Surrogate-model predictions

LaZn (100) (Pm-3m) with a LaGa2 (0001) (P6/mmm) overlayer by ML-estimated r²SCAN+rVV10 -> work of separation 2.76 J/m²
tantalum hemicarbide (01-11) (P-3m1) with a ScRh3 (110) (Pm-3m) overlayer by ML-estimated r²SCAN+rVV10 -> work of separation 4.9 J/m²
palladium monotelluride (10-11) (P63/mmc) with a vanadium (110) (Im-3m) overlayer by ML-estimated r²SCAN+rVV10 -> work of separation 3.28 J/m²
molybdenum (110) (Im-3m) with a tantalum nitride (100) (Fm-3m) overlayer by ML-estimated r²SCAN+rVV10 -> work of separation 4.01 J/m²
NaScO2 (10-14) (R-3m) with a rubidium chloride (100) (Fm-3m) overlayer by ML-estimated r²SCAN+rVV10 -> work of separation 0.37 J/m²
P6/mmm LaCu2(10-11) on P21/m MoTe2(001) by ML-estimated r²SCAN+rVV10 -> work of separation 1.2 J/m²
interface between barium (110) and C49-type zirconium disilicide (001) by ML-estimated r²SCAN+rVV10 (remark: this method has passed no lab check, and failed one on pairs that react) -> work of separation 1.55 J/m²
TlAgTe (100) (Pnma) with a LaOS (111) (Cmce) overlayer by ML-estimated r²SCAN+rVV10 -> work of separation 0.62 J/m²
yttrium tantalate (001) (P2/c) with an iron platinum (001) (P4/mmm) overlayer by ML-estimated r²SCAN+rVV10 (remark: this method failed a lab check: work of separation) -> work of separation 1.8 J/m²
copper zinc germanium selenide (101) (I-42m) with a thallium fluoride (001) (Pbcm) overlayer by ML-estimated r²SCAN+rVV10 -> work of separation 0.33 J/m²
cadmium chloride (0001) (R-3m) with a scandium diboride (10-11) (P6/mmm) overlayer by ML-estimated r²SCAN+rVV10 (remark: this method failed a lab check: work of separation) -> work of separation 0.44 J/m²
HZO (001) (P21) [ferroelectric hafnia (100)] with a lithium triborate (100) (Pna21) overlayer by ML-estimated r²SCAN+rVV10 -> work of separation 1.1 J/m²
SrZn2As2 (10-11) (P-3m1) with a neodymium oxybromide (001) (P4/nmm) overlayer by ML-estimated r²SCAN+rVV10 -> work of separation 0.3 J/m²
lead fluoride (111) (Fm-3m) with a dizirconium silicide (211) (I4/mcm) overlayer by ML-estimated r²SCAN+rVV10 (remark: this method failed a lab check: work of separation) -> work of separation 2.03 J/m²
Fm-3m Pt(111) on I41/amd Mg2NF(101) by ML-estimated r²SCAN+rVV10 (remark: this method failed a lab check: work of separation) -> work of separation 1.44 J/m²
NdCd (111) (Pm-3m) with a cobalt (0001) (P63/mmc) overlayer by ML-estimated r²SCAN+rVV10 -> work of separation 2.92 J/m²
P-4m2 InGaAs2(100) [zincblende (110)] on Pnma Sr3GeO(100) by ML-estimated r²SCAN+rVV10 -> work of separation 1.17 J/m²
P63mc InN(10-10) on P-3m1 Nd2O3(01-11) by ML-estimated r²SCAN+rVV10 -> work of separation 1.44 J/m²
Fm-3m Rh(110) on Fddd RuAl2(111) by ML-estimated r²SCAN+rVV10 (remark: this method failed a lab check: work of separation) -> work of separation 4.83 J/m²
cesium (110) (Im-3m) with a calcium (111) (Fm-3m) overlayer by ML-estimated r²SCAN+rVV10 -> work of separation 0.36 J/m²
zirconium monosulfide (001) (P4/nmm) with a LaNi2 (110) (Fd-3m) overlayer by ML-estimated r²SCAN+rVV10 -> work of separation 1.57 J/m²
lanthanum oxyselenide (0001) (P-3m1) with a tantalum digermanide (0001) (P6222) overlayer by ML-estimated r²SCAN+rVV10 (remark: this method failed a lab check: work of separation) -> work of separation 1.54 J/m²
boron phosphide (110) (F-43m) with a tungsten disilicide (001) (I4/mmm) overlayer by ML-estimated r²SCAN+rVV10 (remark: this method failed a lab check: work of separation) -> work of separation 2.4 J/m²
Fm-3m PtSn2(110) on P42/mnm IrO2(110) by ML-estimated r²SCAN+rVV10 -> work of separation 1.91 J/m²